ML-r²SCAN and r²SCAN+rVV10 gives CaLaAsTe [R3m] a static dielectric constant of 18.5.
ML-r²SCAN and r²SCAN+rVV10 gives Bi₁₆Te₈Se₅S₃₅ [Cmcm] a static dielectric constant of 57.5.